Properties predicted by machine learning (not first-principles results):

Compound	Space group	System	Functional	Result
Gd3Dy2Po3S2Br5	P-1	-	ML-r2SCAN shifted to the HSE06 gap with spin–orbit coupling	refractive index along the c axis at 589 nm 2.8
BeO<sub>3</sub>	Aea2	-	ML-DFT-r2SCAN	intensity of the strongest IR band 544 km/mol
MnWO3	R-3	at T = 300 K	ML-r2SCAN+U	upper cut-off frequency enclosing 90% of the integrated spectral thermal conductivity κ(ω) 144 cm⁻¹
Li<sub>2</sub>NbO<sub>2</sub>(AsO<sub>4</sub>)	C2/c	-	ML-DFT-r2SCAN	magnetization M 0.00 μB/atom
Sr<sub>2</sub>TeS	P4/mmm	-	ML-r2SCAN+rVV10	splitting of the top two valence bands 0.00 eV
NiZnCr<sub>2</sub>O<sub>8</sub>	P-3m1	-	ML-DFT-r2SCAN	m<sub>h</sub>* (ab plane) 1.8 m0
Mg<sub>2</sub>Ru<sub>5</sub>SiB<sub>2</sub>	P4/mbm	-	ML-DFT-r2SCAN	lowest principal unscreened plasma frequency 2.9 eV
Ta<sub>4</sub>Ru<sub>2</sub>AuGa	Imm2	-	ML-DFT-r2SCAN	optical dielectric constant (real part, 633 nm) 6
TiTaN	P2/m	-	ML-DFT-r2SCAN	elastic constant C<sub>33</sub> 442 GPa
Rh<sub>3</sub>Ir<sub>4</sub>	R-3m	-	ML-DFT-r2SCAN	ρλ 5.2 ×10⁻¹⁶ Ω m²
SrMn<sub>2</sub>Sb<sub>3</sub>I<sub>3</sub>O<sub>6</sub>	P2<sub>1</sub>/m	-	ML-r2SCAN+rVV10	valence band DOS mass 3.9 m0
K<sub>5</sub>V<sub>3</sub>O<sub>10</sub>	P4<sub>1</sub>2<sub>1</sub>2	-	ML-DFT-r2SCAN	elastic constant C<sub>33</sub> 58 GPa
SmTaO<sub>4</sub>	C2/c	-	ML-DFT-r2SCAN	elastic constant C<sub>66</sub> 59 GPa
C<sub>4</sub>H<sub>7</sub>LiO<sub>6</sub>	P2<sub>1</sub>/c	-	ML-DFT-HSE06	electronic polarizability 13 Å³ per formula unit
Sc<sub>3</sub>IrSn<sub>2</sub>	Pnma	-	ML-r2SCAN+rVV10	modulus of elasticity 106 GPa
ScCo<sub>2</sub>Si<sub>4</sub>	Pnma	-	ML-DFT-r2SCAN	ρλ 23 ×10⁻¹⁶ Ω m²
AgLaPt<sub>2</sub>As<sub>2</sub>	Cmmm	-	ML-DFT-r2SCAN	average sound velocity 2.0 km/s
SrIr<sub>2</sub>S<sub>4</sub>(111) surface	Fd-3m	from the bulk band edges	ML-DFT-HSE06	conduction band minimum below the vacuum level 1.8 eV
Ca<sub>3</sub>Sb<sub>2</sub>IrPdAu<sub>6</sub>	P-43m	-	ML-DFT-r2SCAN	v<sub>F</sub>,rms 5.0 ×10⁵ m/s
Ca<sub>16</sub>Ga<sub>4</sub>Pt<sub>5</sub>Pb<sub>2</sub>	I4mm	-	ML-DFT-r2SCAN	universal anisotropy factor A<sub>U</sub> 0.25
Zn2Al2Te5	P-3m1	-	ML-r2SCAN+rVV10	DFT+SOC formation energy -0.4 eV atom⁻¹
RhPtZn	Pm	-	ML-DFT-r2SCAN	reflectivity at 450 nm 61 %
Au<sub>2</sub>O(GeO<sub>3</sub>)<sub>2</sub>	Pba2	-	ML-r2SCAN+rVV10 shifted to the HSE06 gap	refractive index along the c axis at 589 nm 2.0
RhZn<sub>5</sub>	Cm	-	ML-DFT-r2SCAN	lowest plasmon energy 14 eV
RuOs<sub>2</sub>	Cmcm	-	ML-DFT-r2SCAN	imaginary part of the interband dielectric function at 2 eV 34
Lu<sub>2</sub>NiO<sub>5</sub>	P4<sub>2</sub>/mbc	-	ML-DFT-r2SCAN	elastic constant C<sub>12</sub> 124 GPa
Y<sub>4</sub>Pd<sub>12</sub>Cu	Im-3m	-	ML-DFT-r2SCAN	Poisson's ratio 0.36
CoNi<sub>9</sub>Cu<sub>2</sub>	P4/mmm	-	ML-DFT-r2SCAN	cell volume per atom 11 Å^3/atom
KRbBi<sub>2</sub>Br<sub>2</sub>O<sub>9</sub>	Imm2	-	ML-DFT-r2SCAN	cohesive energy 3.2 eV atom⁻¹
C<sub>4</sub>H<sub>17</sub>Mo<sub>8</sub>O<sub>4</sub>AsS<sub>2</sub>	P-1	-	ML-r2SCAN+rVV10	cell volume per atom 10 Å^3/atom
Sc3CuGa2Al3	P-62m	-	ML-DFT-r2SCAN	α<sub>s</sub> (opaque sample) 44 %
CaSn(LaO<sub>3</sub>)<sub>2</sub>	R-3	-	ML-DFT-r2SCAN	vibrational Helmholtz free energy at 200 K 40 meV per atom